Estimated by a model fitted to DFT

According to surrogate r²SCAN, iron hopping between interstitial positions in wurtzite BeO (q=+3) has a migration barrier of 1.77 eV.
According to ML-predicted r²SCAN, vacancy-assisted diffusion of substitutional silicon on oxygen sites in wurtzite ZnO (q=0) has a migration barrier of 2.25 eV.
At the ML-predicted r²SCAN level, Pd migration by the vacancy mechanism in NiSi2 (Fm-3m) (fluorite-type, on Si's site, paired with a vacancy of Si) shows a migration barrier of 1.71 eV.
According to estimated r²SCAN, molybdenum hopping between interstitial positions in wurtzite AlN (q=+1) has a migration barrier of 1.75 eV.
At the surrogate HSE06 level, chlorine hopping between interstitial positions in bixbyite Y2O3 (q=+1) shows a migration barrier of 1.78 eV.
According to ML-predicted HSE06, vacancy-assisted diffusion of substitutional cobalt on carbon sites in 4H-SiC (q=-2) has a migration barrier of 3.56 eV.
According to surrogate r²SCAN, Ru migration by the interstitial mechanism in Al2O3 (C2/m) (θ-phase, charge +4) has a migration barrier of 1.86 eV.
At the ML-predicted HSE06 level, cadmium hopping between interstitial positions in polar orthorhombic HfO2 (q=0) shows a migration barrier of 1.39 eV.
At the surrogate HSE06 level, As migration by the vacancy mechanism in ZnSe (F-43m) (zinc-blende, on Se's site, paired with a vacancy of Se, charge -1) shows a migration barrier of 2.43 eV.
According to ML-estimated HSE06, Sn migration by the interstitial mechanism in YOF (R-3m) (rhombohedral, charge +4) has a migration barrier of 2.38 eV.
According to estimated r²SCAN, Li migration by the vacancy mechanism in TaC (Fm-3m) (rock-salt, on C's site, paired with a vacancy of C) has a migration barrier of 3.99 eV.
At the surrogate r²SCAN level, vacancy-assisted diffusion of substitutional fluorine on ruthenium sites in hcp Ru shows a migration barrier of 1.41 eV.
According to surrogate r²SCAN, carbon hopping between interstitial positions in α-quartz SiO2 (q=-2) has a migration barrier of 2.06 eV.
According to surrogate HSE06, Cr migration by the interstitial mechanism in GeO2 (P3121) (α-quartz, charge 0) has a migration barrier of 0.92 eV.
At the surrogate r²SCAN level, Se migration by the vacancy mechanism in Au (Fm-3m) (fcc, on Au's site, paired with a vacancy of Au) shows a migration barrier of 0.45 eV.
At the surrogate HSE06 level, Hf migration by the interstitial mechanism in CaF2 (Fm-3m) (fluorite-type, charge +4) shows a migration barrier of 2.93 eV.
At the estimated r²SCAN level, As migration by the interstitial mechanism in ZrO2 (P42/nmc) (tetragonal, charge +1) shows a migration barrier of 1.37 eV.
At the ML-r²SCAN level, Be migration by the interstitial mechanism in WS2 (P63/mmc) (bulk 2H, charge +2) shows a migration barrier of 0.63 eV.
According to ML-r²SCAN, fluorine hopping between interstitial positions in rutile TiO2 (q=-1) has a migration barrier of 0.36 eV.
At the ML-predicted HSE06 level, Co migration by the interstitial mechanism in HfSiO4 (I41/amd) (zircon-type, charge +3) shows a migration barrier of 1.07 eV.
According to surrogate r²SCAN, vacancy-assisted diffusion of substitutional tantalum on indium sites in bixbyite In2O3 (q=-1) has a migration barrier of 3.05 eV.
At the surrogate r²SCAN level, vacancy-assisted diffusion of substitutional gallium on aluminum sites in fcc Al shows a migration barrier of 0.85 eV.
At the ML-estimated r²SCAN level, vacancy-assisted diffusion of substitutional chlorine on arsenic sites in zinc-blende AlAs (q=+3) shows a migration barrier of 2.72 eV.
At the ML-r²SCAN level, fluorine hopping between interstitial positions in bcc Ta shows a migration barrier of 0.62 eV.
At the surrogate r²SCAN level, As migration by the interstitial mechanism in Cu2O (Pn-3m) (cuprite, charge +3) shows a migration barrier of 0.97 eV.
According to estimated r²SCAN, manganese hopping between interstitial positions in β-Ga2O3 (q=+1) has a migration barrier of 0.39 eV.
According to surrogate r²SCAN, vacancy-assisted diffusion of substitutional barium on nickel sites in fcc Ni has a migration barrier of 1.82 eV.
According to ML-predicted r²SCAN, rhenium hopping between interstitial positions in zinc-blende InP (q=+3) has a migration barrier of 1.56 eV.
At the ML-estimated r²SCAN level, iodine hopping between interstitial positions in ordered ferroelectric HfZrO4 (q=+3) shows a migration barrier of 1.71 eV.
At the ML-predicted HSE06 level, nitrogen hopping between interstitial positions in bixbyite Sc2O3 (q=+1) shows a migration barrier of 1.88 eV.
According to surrogate HSE06, vacancy-assisted diffusion of substitutional nickel on germanium sites in diamond-cubic Ge (q=+1) has a migration barrier of 0.86 eV.
According to estimated HSE06, iodine hopping between interstitial positions in rutile SnO2 (q=-1) has a migration barrier of 0.68 eV.